PbTa2Se in P4/nmm, selenium diffusing interstitially, path: the easiest by ML-r2SCAN+rVV10 on a learned potential's paths -> E_mig 0.77 eV
Cr4Ga in I4/m, Cr migration by the vacancy mechanism, path: the easiest by ML-r2SCAN on a learned potential's paths -> E_mig 1.40 eV
HfO2 in Fm-3m, oxygen diffusion via vacancies, ion charge: -2, path: the easiest by ML-r2SCAN on a learned potential's paths -> E_mig 0.62 eV
ordered Mg0.25Zn0.75Se in P-43m, magnesium diffusing interstitially, ion charge: 2, path: the easiest by ML-r2SCAN on a learned potential's paths -> E_mig 0.78 eV